Estimates for ideal, clean interfaces

## CoSi2(110) with an YPt3(100) overlayer
surrogate r²SCAN+rVV10 results
work of interfacial separation: 4.2 J/m2

## FeB(110) with a RuAl(100) overlayer
surrogate r²SCAN+rVV10 results
work of interfacial separation: 5.4 J/m2